Estimates for ideal, clean interfaces

Crystal, Theory, Remark, Result
I4/mmm WSi2(001) on Pm-3m CoGa(110), ML-estimated r2SCAN+rVV10, -, work of separation per unit area 3.3 J m⁻²
W5Si3(110)/YZn(110), ML-estimated r2SCAN+rVV10, -, work of separation per unit area 3.3 J m⁻²
Pm-3m Ti3InN(100) on Fd-3m Ge(100), ML-estimated r2SCAN+rVV10, this method failed a lab check: work of separation, work of separation per unit area 3.6 J m⁻²
Pm-3m TbHg(111) on P6/mmm ThIr5(11-21), ML-estimated r2SCAN+rVV10, -, work of separation per unit area 4 J m⁻²
P-3m1 ZrTe2(0001) on Ibam Ti6Ge5(010), ML-estimated r2SCAN+rVV10, -, work of separation per unit area 0.8 J m⁻²
Cd(0001) deposited on V-terminated V3Si(001), ML-estimated r2SCAN+rVV10, "this method has passed no lab check, and failed one on pairs that react", interface separation energy 2.3 J m⁻²
Al(111) deposited on OsB2(110), ML-estimated r2SCAN+rVV10, "this method has passed no lab check, and failed one on pairs that react", interface separation energy 2.7 J m⁻²
Pd7Se4(010)/Nb5Si3(100), ML-estimated r2SCAN+rVV10, -, work of separation per unit area 3.7 J m⁻²